Estimates from a network trained on simulations for real and hypothetical materials (not calculations):

Calculations on amorphous Nb51La41Ti8 oxide with ML-r2SCAN+rVV10 (remark: a learned potential made the glass) yield a density (d) of 5.3 g/cm³.
Calculations on amorphous Ni76Al20Hf4 with ML-DFT-r2SCAN (remark: a learned potential made the glass) yield a density (d) of 8.2 g/cm³.
With ML-DFT-r2SCAN, we obtain for melt-quenched amorphous Co–B–C (81 at.% Co, 13 at.% B and 6 at.% C) (remark: a learned potential made the glass) a density (d) of 8.4 g/cm³.
With ML-DFT-r2SCAN, we obtain for amorphous Fe36B32Co23Cr9 (remark: a learned potential made the glass) a density (d) of 7.3 g/cm³.
With ML-r2SCAN+rVV10, we obtain for amorphous Sn36Ba33Al31 oxide (remark: a learned potential made the glass) a density (d) of 5.1 g/cm³.
Calculations on amorphous Si45Ta14W33Se8 with ML-r2SCAN+rVV10 (remark: a learned potential made the glass) yield a density (d) of 11.1 g/cm³.
With ML-DFT-r2SCAN, we obtain for melt-quenched amorphous Co–Ta–W (80 at.% Co, 12 at.% Ta and 8 at.% W) (remark: a learned potential made the glass) a density (d) of 11.5 g/cm³.
Calculations on glassy AlTeOx (Al:Te = 56:44) with ML-r2SCAN+rVV10 (remark: a learned potential made the glass) yield a density (d) of 4.4 g/cm³.
Calculations on glassy SnZnZrInOx (Sn:Zn:Zr:In = 49:25:14:12) with ML-r2SCAN+rVV10 (remark: a learned potential made the glass) yield a density (d) of 6.3 g/cm³.
With ML-r2SCAN+rVV10, we obtain for amorphous Co62Ta25La13 oxide (remark: a learned potential made the glass) a density (d) of 6.6 g/cm³.
Calculations on amorphous Ti49Co51 with ML-DFT-r2SCAN (remark: a learned potential made the glass) yield a density (d) of 6.7 g/cm³.
Calculations on glassy SnInAlGaOx (Sn:In:Al:Ga = 49:27:13:11) with ML-r2SCAN+rVV10 (remark: a learned potential made the glass) yield a density (d) of 6.2 g/cm³.
Calculations on amorphous Sn44Al36Ge11In9 oxide with ML-r2SCAN+rVV10 (remark: a learned potential made the glass) yield a density (d) of 5.4 g/cm³.
With ML-r2SCAN+rVV10, we obtain for glassy Sn–Ge–Sb–Se (9 at.% Sn, 17 at.% Ge, 43 at.% Sb and 31 at.% Se) (remark: a learned potential made the glass) a density (d) of 5.6 g/cm³.
Calculations on glassy Sr-Lu-O-N (cation ratio Sr:Lu = 70:30, N/(N+O) = 0.55) with ML-r2SCAN+rVV10 (remark: a learned potential made the glass) yield a density (d) of 5.5 g/cm³.
With ML-r2SCAN+rVV10, we obtain for glassy TeAlOx (Te:Al = 72:28) (remark: a learned potential made the glass) a density (d) of 5.0 g/cm³.
Calculations on glassy In–Se (33 at.% In and 67 at.% Se) with ML-r2SCAN+rVV10 (remark: a learned potential made the glass) yield a density (d) of 5.4 g/cm³.
Calculations on glassy zirconium tellurium germanium oxide (Zr₀.₇₂Te₀.₂₃Ge₀.₀₅O₂) with ML-r2SCAN+rVV10 (remark: a learned potential made the glass) yield a density (d) of 5.4 g/cm³.
With ML-r2SCAN+rVV10, we obtain for glassy SiPAlOx (Si:P:Al = 68:21:11) (remark: a learned potential made the glass) a density (d) of 2.3 g/cm³.
Calculations on glassy HfAlSiOx (Hf:Al:Si = 42:34:24) with ML-r2SCAN+rVV10 (remark: a learned potential made the glass) yield a density (d) of 5.8 g/cm³.
With ML-r2SCAN+rVV10, we obtain for amorphous Al14Se39S47 (remark: a learned potential made the glass) a density (d) of 3.1 g/cm³.
Calculations on glassy Al-Hf-Zr-O-N (cation ratio Al:Hf:Zr = 52:33:15, N/(N+O) = 0.07) with ML-r2SCAN+rVV10 (remark: a learned potential made the glass) yield a density (d) of 6.1 g/cm³.
Calculations on glassy Si-Hf-O-N (cation ratio Si:Hf = 56:44, N/(N+O) = 0.37) with ML-r2SCAN+rVV10 (remark: a learned potential made the glass) yield a density (d) of 5.9 g/cm³.
Calculations on glassy Fe–P–N (57 at.% Fe, 11 at.% P and 32 at.% N) with ML-DFT-r2SCAN (remark: a learned potential made the glass) yield a density (d) of 6.2 g/cm³.